A fitted model's guesses for materials that may not exist

CoTlCsCl4 in P21/m
functional: ML-r²SCAN+U+rVV10
ΔEf: -1.4 eV/atom

C17H12Cl2FeO in P-1
functional: ML-r²SCAN+rVV10
effective mass of holes: 31 mₑ

In2ScN3 in P63mc, (0001) surface plane
functional: ML-r2SCAN meta-GGA
specific surface energy: 1.7 J m⁻²

Bi2Se3O10(100) with a Ta4AlC3(0001) overlayer, lattice match 3
functional: ML-r²SCAN+rVV10 with HSE06 band edges
remark: this method failed a lab check
n-type barrier height: 1.8 eV

β-Al1.5In0.5O3/β-Al0.25In0.5Ga1.25O3 on β-Al0.75Ga1.25O3(001)
functional: an ML model of a dielectric-dependent hybrid + spin-orbit coupling
remark: this method failed a lab check
CBO (second layer − the first layer): -1.0 eV

Rh4Li in I4/m
functional: ML-r2SCAN meta-GGA
intraband plasma frequency: 4.3 eV

zirconium molybdate in C2/m, (11-1) surface plane, from the bulk band edges
functional: ML-HSE06 hybrid DFT
E_vac − E_VBM: 9.8 eV

arsenic trisulfide in Pnma, carbon incorporated on the arsenic sublattice (C_As)
functional: ML-HSE06 hybrid DFT
remark: further charges may be stable
E(0/−) - E_VBM: 0.6 eV

junction between β-(Al0.25Ga0.75)2O3 and β-Al1.25In0.25Ga0.5O3, (001) orientation, at the in-plane lattice constant of β-Al0.25Ga1.75O3
functional: an ML model of a dielectric-dependent hybrid + spin-orbit coupling
remark: this method failed a lab check
CBO (second layer − the first layer): 0.3 eV

C5H13N3O5 in P21
functional: ML-DD-r²SCANH with spin-orbit coupling
predicted band gap: 8.2 eV

junction between β-(Al0.375Ga0.625)2O3 and β-(Al0.75In0.25)2O3, (001) orientation, at the in-plane lattice constant of β-Ga2O3
functional: an ML model of a dielectric-dependent hybrid + spin-orbit coupling
remark: this method failed a lab check
CBO (second layer − the first layer): 0.2 eV

Co3Ag on amorphous ZrO2 with 7 O/nm² between them
functional: ML-r2SCAN meta-GGA
remark: a learned potential made the glass; this method failed a lab check
effective work function (EWF): 5.1 eV